Estimates, from a fitted model

Columns: ML-estimated bandgap [eV]; ML-estimated static dielectric constant ε(0); ML-estimated volume per atom [Å³]
Al2K2Se5 | 2.57, 8, 28.7
As4In2O14Sr | 3.57, 9, 13.63
Ag3PS3 | 2.38, 15, 20.6
Cd3Eu2La6O15 | 3.41, 22, 15.25
K4MgP2S9Sr | 3.64, 9, 25.4
Cu2EuO4Sn | 1.79, 12, 14.39
CuScSe4 | 0.91, 17, 21.7
Ag3KS2 (C2/m) | 1.29, 13, 22.3
SrMo5.4Ga0.6S8 (R-3) | 0.50, 17, 19.07
Cr2NaScSe5 | 0.84, 15, 21.3
SeSi (P213) | 1.55, 11, 24.3
BaSr5S6 | 4.00, 10, 28.1
Na2Cd(SnS3)2 | 2.61, 9, 25.9
Bi3O9RbTi2 | 3.20, 90, 14.63
MgHo1.96Gd0.04Se4 | 2.51, 12, 27.3
Cu0.665Ga0.635Ge0.288Sn0.072S2 | 2.12, 10, 19.92
K3In3Ge7Se20 | 2.20, 11, 28.0
GaPSe3 (R-3) | 2.14, 13, 24.4
Se0.84O0.16 | 1.96, 10, 25.9
Br3Cl3Cs2Sn | 3.52, 6.7, 33.4
Ba2Si0.4Ge0.6Se4 | 2.28, 12, 30.2
Zr0.63Ti0.37S3 | 1.48, 12, 19.64
Al0.64In0.36N | 3.39, 10, 12.00
CsMnC2Br9 | 3.51, 5.5, 31.8